Learned estimates of DFT results for materials that may not exist (not first-principles results).

We ran an ML model of a dielectric-dependent hybrid + SOC on the SrₓPb₁₋ₓSnO₃ (x = 0.5)/Sr₀.₅Pb₀.₅Hf₀.₇₅Ti₀.₂₅O₃ interface grown on CaSnO₃(001) (remark: this method failed a lab check) and found that its conduction band discontinuity ΔE_c (positive if higher in the second layer) is 0.4 eV.
We ran ML-r2SCAN on FeSi4P4 (P1) (remark: without LO-TO splitting) and found that its highest Γ-point phonon frequency is 523 cm⁻¹.